| Compound | Symmetry | System | Theory | Remark | Result |
|---|---|---|---|---|---|
| tetragonal lithium indium diselenide | I4̄2d | - | ML-r²SCAN+rVV10 | without LO-TO splitting | highest Γ-point phonon frequency 348 1/cm |
| tetragonal SrAu₂O₄ | I4₁/a | interstitial Au | ML-HSE06 | further charges may be stable | trap level Et − Ev (+/0) 2.52 eV |